{"compound": "Ga₂Ge₂O₇", "space_group": "P2₁/c, monoclinic", "system": "(010) surface plane", "method": "ML-r2SCAN+rVV10", "ionization potential [eV]": 8.3}
{"compound": "VO₄BBrH", "space_group": "P2₁2₁2₁, orthorhombic", "system": "(110) surface plane", "method": "ML-r2SCAN+U+rVV10", "ionization potential [eV]": 7.1}
{"compound": "ZnCd₂O₃", "space_group": "Imm2, orthorhombic", "system": "(100) surface plane", "method": "ML-r2SCAN+rVV10", "ionization potential [eV]": 5.8}
{"compound": "SnCs₂S₃", "space_group": "Cmce, orthorhombic", "system": "(110) surface plane", "method": "ML-r2SCAN meta-GGA", "ionization potential [eV]": 4.6}
{"compound": "Mg₂GeAs₂", "space_group": "P2₁/c, monoclinic", "system": "(102̄) surface plane", "method": "ML-r2SCAN+rVV10", "ionization potential [eV]": 4.3}
{"compound": "WLaSbO₆", "space_group": "P2/c, monoclinic", "system": "(001) surface plane", "method": "ML-r2SCAN meta-GGA", "ionization potential [eV]": 7.2}
{"compound": "Ba₂SrB₂O₆", "space_group": "C2/c, monoclinic", "system": "(111) surface plane", "method": "ML-r2SCAN meta-GGA", "ionization potential [eV]": 4.3}
{"compound": "BeSiSb2", "space_group": "I-42d", "system": "(112) surface", "method": "ML-r2SCAN meta-GGA", "ionization potential [eV]": 4.9}
{"compound": "Sb₃AsO₆", "space_group": "P2₁, monoclinic", "system": "(100) surface plane", "method": "ML-r2SCAN+rVV10", "ionization potential [eV]": 5.9}
{"compound": "Bi₃PO₆", "space_group": "R3̄, rhombohedral", "system": "(0001) surface plane", "method": "ML-r2SCAN meta-GGA", "ionization potential [eV]": 4.9}
{"compound": "ordered K₀.₁₂₅Na₀.₃₇₅Li₀.₅O", "space_group": "P3̄m1, trigonal", "system": "(101̄2) surface plane", "method": "ML-r2SCAN+rVV10", "ionization potential [eV]": 2.9}
{"compound": "HfBe₂F₈", "space_group": "I4₁/acd, tetragonal", "system": "(101) surface plane", "method": "ML-r2SCAN meta-GGA", "ionization potential [eV]": 10.1}
{"compound": "Be₄Ba₄Ge₁₉", "space_group": "I4̄3m, cubic", "system": "(100) surface plane", "method": "ML-r2SCAN meta-GGA", "ionization potential [eV]": 3.7}
{"compound": "ordered CsIn₀.₅Al₀.₅F₃", "space_group": "Fm3̄m, cubic", "system": "(100) surface plane", "method": "ML-r2SCAN meta-GGA", "ionization potential [eV]": 5.1}
{"compound": "ZrTiSn7O18", "space_group": "P-1", "system": "(001) surface", "method": "ML-r2SCAN meta-GGA", "ionization potential [eV]": 7.4}
{"compound": "Ca₃BN₃", "space_group": "P4/mmm, tetragonal", "system": "(110) surface plane", "method": "ML-r2SCAN+rVV10", "ionization potential [eV]": 2.7}